amorphous Y38Hf36Ti26 oxide was studied in ML-r²SCAN (remark: a learned potential made the glass), where its static dielectric constant equals 21.
Within ML-r²SCAN, Mo2WC3 (C2/m) is found to have a K0 of 356 GPa.